Task: estimate the ML-DFT-r2SCAN result for Mg3Rh2Ag intermetallic (Cmmm, No. 65).
Answer: Poisson's ratio 0.271